Rough figures, taken from calculations and perturbed at random

{"compound": "theta-aluminium oxide", "system": "aluminum-site vacancy", "method": "approximate HSE06", "remark": "v_Al(-3) may not be converged", "transition level above valence band (-2/-3) [eV]": 2.34}
{"compound": "GaN (gallium mononitride)", "system": "substitutional arsenic on the nitrogen site complexed with substitutional lithium on the gallium site", "method": "approximate HSE06", "remark": "As_N–Li_Ga can rearrange into a lower defect", "transition level above valence band (-1/-2) [eV]": 1.75}
{"compound": "4H-SiC", "space_group": "P63mc", "system": "Be on Si's site next to Ga on Si's site", "method": "approximate HSE06", "binding energy (positive if they attract) (Be_Si(0) + Ga_Si(0) → Be_Si–Ga_Si(0)) [eV]": 0.5}
{"compound": "zinc-blende GaAs", "space_group": "F-43m", "system": "N on As's site next to Sn on Ga's site", "method": "approximate HSE06", "binding energy (positive if they attract) (between neutral defects) [eV]": 0.12}
{"compound": "alpha-quartz SiO2", "space_group": "P3221", "system": "Hf on Si's site next to interstitial H", "method": "approximate HSE06", "binding energy (positive if they attract) (between neutral defects) [eV]": -0.41}
{"compound": "wurtzite BeO", "space_group": "P63mc", "system": "B on Be's site next to a vacancy of Be", "method": "approximate HSE06", "binding energy (positive if they attract) (B_Be(-1) + v_Be(-2) → B_Be–v_Be(-3)) [eV]": -0.01}
{"compound": "monoclinic gallia", "system": "substitutional calcium on the gallium site complexed with substitutional chlorine on the oxygen site", "method": "approximate HSE06", "binding energy (positive if they attract) (Fermi level at mid-gap) [eV]": 0.5}
{"compound": "Si (elemental silicon)", "system": "interstitial hydrogen (H_{i}) diffusion, q=+1", "method": "approximate HSE06", "migration barrier (in all three dimensions) [eV]": 0.06}
{"compound": "monoclinic zirconium oxide", "system": "substitutional aluminum on the zirconium site complexed with substitutional tantalum on the zirconium site", "method": "approximate HSE06", "binding energy (positive if they attract) (Fermi level at the conduction band's bottom) [eV]": 0.15}
{"compound": "HfZrO4", "space_group": "Pc", "system": "interstitial H next to interstitial H, an ordered alloy", "method": "approximate HSE06", "binding energy (positive if they attract) (between neutral defects) [eV]": 2.62}
{"compound": "polar orthorhombic hafnium dioxide", "space_group": "#29", "system": "substitutional magnesium on the hafnium site complexed with substitutional strontium on the hafnium site", "method": "approximate HSE06", "remark": "the host may rearrange around Mg_Hf–Sr_Hf(-2)", "transition level above valence band (-2/-4) [eV]": 2.15}
{"compound": "rutile tin(IV) oxide", "space_group": "#136", "system": "substitutional nitrogen on the oxygen site complexed with substitutional zinc on the tin site", "method": "approximate HSE06", "remark": "N_O–Zn_Sn(+5) may not be converged", "transition level above valence band (+5/+3) [eV]": 0.3}
{"compound": "zircon-type ZrSiO4", "system": "interstitial nickel (Ni_{i}) diffusion, q=0", "method": "approximate r2SCAN", "migration barrier (along [0 0 1]) [eV]": 0.19}
{"compound": "bixbyite In2O3", "space_group": "Ia-3", "system": "interstitial H next to interstitial O", "method": "approximate HSE06", "binding energy (positive if they attract) (H_i(+1) + O_i(-2) → H_i–O_i(-1)) [eV]": 1.11}
{"compound": "beta-trisilicon tetranitride", "system": "substitutional aluminum on the silicon site complexed with substitutional titanium on the silicon site", "method": "approximate HSE06", "binding energy (positive if they attract) (Al_Si(-1) + Ti_Si(0) → Al_Si–Ti_Si(-1)) [eV]": -0.25}
{"compound": "h-boron nitride", "system": "substitutional aluminum on the boron site complexed with a boron antisite on the nitrogen site", "method": "approximate HSE06", "transition level above valence band (-1/-2) [eV]": 4.41}
{"compound": "ZnO (zinc monoxide)", "system": "substitutional aluminum on the zinc site complexed with an interstitial hydrogen atom", "method": "approximate HSE06", "binding energy (positive if they attract) (between neutral defects) [eV]": -1.09}
{"compound": "rock salt zirconium(III) nitride", "system": "diffusion of zirconium-site rhenium via zirconium vacancies", "method": "approximate r2SCAN", "remark": "The lowest form has the vacancy as far from the guest as the definition allows, so they may repel, and be kept together only by the definition", "migration barrier (in all three dimensions) [eV]": 3.31}
{"compound": "ordered crystalline indium gallium zinc oxide", "system": "interstitial germanium (Ge_{i}) diffusion, q=+4", "method": "approximate r2SCAN", "remark": "In r2SCAN a form with the displaced host atom further from the guest, or the host further rearranged, lies up to 0.9 eV below the lowest compact form", "migration barrier (along [0 1 0]) [eV]": 1.69}
{"compound": "AlN (aluminium nitride)", "system": "substitutional gallium on the aluminum site complexed with substitutional oxygen on the nitrogen site", "method": "approximate HSE06", "binding energy (positive if they attract) (Ga_Al(0) + O_N(+1) → Ga_Al–O_N(+1)) [eV]": -0.34}
{"compound": "hexagonal lanthanum(III) oxide", "space_group": "#164", "system": "substitutional aluminum on the lanthanum site complexed with a native oxygen interstitial", "method": "approximate HSE06", "remark": "the host may rearrange around Al_La–O_i(+2)", "transition level above valence band (+2/+1) [eV]": 1.13}
{"compound": "anatase TiO2", "space_group": "I41/amd", "system": "F on O's site next to Mg on Ti's site", "method": "approximate HSE06", "remark": "the host may rearrange around F_O–Mg_Ti(+1)", "transition level above valence band (+1/-1) [eV]": 0.51}
{"compound": "Pt (platinum)", "system": "diffusion of platinum-site niobium via platinum vacancies", "method": "approximate r2SCAN", "remark": "The lowest form has the vacancy as far from the guest as the definition allows, so they may repel, and be kept together only by the definition", "migration barrier (in all three dimensions) [eV]": 2.36}
{"compound": "C-type yttrium(III) oxide", "system": "substitutional nitrogen on the oxygen site complexed with an yttrium-site vacancy", "method": "approximate HSE06", "binding energy (positive if they attract) (between neutral defects) [eV]": 4.4}
{"compound": "InP", "space_group": "F-43m", "system": "Ge migration by the interstitial mechanism, zinc-blende, charge +2", "method": "approximate r2SCAN", "migration barrier (in all three dimensions) [eV]": 1.31}